Machine-learning estimates, not calculations

HfZrO4 (Pc), Na at a site normally held by Hf directly beside W substituting for Hf, an ordered alloy by ML-estimated HSE06 -> binding energy of the -1 complex 1.31 eV
bulk 2H-WSe2, N on the Se sublattice next to C at a site normally held by Se by ML-HSE06 -> binding energy with the Fermi level at the valence band's top 0.34 eV
zinc-blende SiGe (F-43m), cobalt replacing a germanium atom paired with a copper interstitial, an ordered alloy by ML-estimated HSE06 -> neutral binding energy 1.27 eV
diamond cubic silicon, complex formed by an oxygen interstitial defect and a vanadium interstitial defect by estimated hybrid DFT (HSE06) (remark: shallow levels aren't counted) -> transition level ε(+2/+1) measured from the VBM 0.22 eV
crystalline InGaZnO4, with Ga and Zn ordered in rows, first-neighbour pair formed by substitutional Ga on the O site and B occupying one Ga site by estimated HSE06 (remark: shallow levels aren't counted) -> (0/-1) level measured from the valence band maximum 2.66 eV
anatase TiO2 (I41/amd), As_O-Sn_Ti complex by surrogate HSE06 -> binding energy associated with As_O(-1) + Sn_Ti(0) → As_O–Sn_Ti(-1) 0.15 eV
Ge-I, nearest-neighbor pair of an O interstitial and F replacing a Ge atom by ML-HSE06 -> energy gain upon F_Ge(+2) + O_i(0) → F_Ge–O_i(+2) 0.97 eV
α-quartz SiO2, complex of a Sn atom occupying a Si site and a N_i interstitial by surrogate HSE06 (remark: shallow levels aren't counted) -> +1/0 ionization level above the VBM 2.58 eV
litharge-type SnO, Re on Sn's site next to interstitial H by surrogate HSE06 (remark: shallow levels aren't counted) -> transition level above valence band (+3/+2) 0.01 eV
MgO (Fm-3m), Ba_Mg–V_Mg complex [-2], rock-salt by ML-predicted HSE06 -> energy barrier for diffusion (excluding formation) 2.79 eV
GaP, substitutional Si on the Ga sublattice diffusing with a Ga vacancy carrying total charge -2, zinc-blende by ML-estimated HSE06 -> kinetic barrier to long-range diffusion 2.6 eV
bixbyite In2O3, 1NN complex of Hf at a site normally held by In with Ag occupying one In site by ML-estimated HSE06 -> binding energy (Fermi level at mid-gap) 0.84 eV
wurtzite GaN (P63mc), nearest-neighbour pair of the Ga interstitial and Ge occupying one Ga site by ML-predicted HSE06 -> Fermi-level-dependent binding energy at the valence band's top -1.53 eV
monoclinic ZrO2 (P21/c), 1NN complex of the Na_i defect with Nb on the Zr sublattice by estimated HSE06 (remark: shallow levels aren't counted) -> ε(+2/+1) − E_V 3.57 eV
β-Si3N4, Sr on the Si site paired with Ta replacing a Si atom by ML-HSE06 (remark: shallow levels aren't counted) -> position of the +1/0 level above the VBM 1.25 eV
α-quartz GeO2 (P3121), nearest-neighbour configuration of a single Zr atom replacing Ge and a single As atom replacing Ge by ML-predicted HSE06 (remark: shallow levels aren't counted) -> E(+1/-1) − E_VBM 4.26 eV
4H-SiC (P63mc), substitutional B on the Si site directly beside one Zn atom in place of a host Si atom by ML-estimated HSE06 -> binding energy (positive if they attract) (B_Si(0) + Zn_Si(0) → B_Si–Zn_Si(0)) 0.57 eV
2H-MoS2 (P63/mmc), one O atom in place of a host S atom and one N atom in an interstitial position side by side by ML-predicted HSE06 (remark: shallow levels aren't counted) -> transition level below conduction band (+1/0) 0.76 eV
zinc-blende InP, Si on P's site next to interstitial Cr by ML-HSE06 -> binding energy at E_F = mid-gap 0.76 eV
α-BeO, complex of Mg at a Be site and a Sc atom occupying a Be site by surrogate HSE06 (remark: shallow levels aren't counted) -> (-1/-3) level measured from the valence band maximum 9.01 eV
hexagonal La2O3, Ti on La's site next to Zr on La's site by ML-HSE06 -> binding energy of the pair in charge state 0 0.35 eV
bixbyite Sc2O3, As_i(+3) by estimated r2SCAN -> migration barrier 1.83 eV
theta-Al2O3 (C2/m), Sr substituting for Al beside Ag on the Al site by surrogate HSE06 (remark: shallow levels aren't counted) -> location of ε(-1/-2) above the valence band edge 2.06 eV
zircon-type HfSiO4, N_O-Sb_Hf pair by ML-predicted HSE06 -> complex binding energy for total charge +6 -1.84 eV
zinc-blende ZnS, interstitial Ta atom in the +1 charge state by ML-predicted r2SCAN -> hopping barrier for long-range diffusion 1.13 eV
wurtzite AlN, Li_Al-P_Al complex by estimated HSE06 (remark: shallow levels aren't counted) -> ε(+1/0) referenced to the valence band edge 0.96 eV
sinoite (Si2N2O), B_Si-O_Si complex by ML-predicted HSE06 (remark: shallow levels aren't counted) -> location of ε(+1/0) above the valence band edge 1.35 eV
cubic BAs (F-43m), Cu on B's site next to Se on As's site by ML-HSE06 -> binding energy of the pair in charge state -1 1.63 eV
fluorite CaF2, first-neighbour pair formed by substitutional As on the F site and Si occupying one F site by surrogate HSE06 -> pair binding energy at total charge +3 5.17 eV
zircon-type ZrSiO4, nearest-neighbor pair of W in place of one Zr atom and Ca replacing a Zr atom by estimated HSE06 (remark: shallow levels aren't counted) -> position of the 0/-1 level above the VBM 3.65 eV
β-Ga2O3, first-neighbour pair formed by interstitial K and the Ga monovacancy by estimated HSE06 -> binding energy (positive if they attract) (v_Ga(0) + K_i(+1) → v_Ga–K_i(+1)) 1.66 eV
GaSb, Ta_Ga-V_Ga pair carrying total charge -2, zinc-blende by surrogate r2SCAN -> activation energy for migration 1.87 eV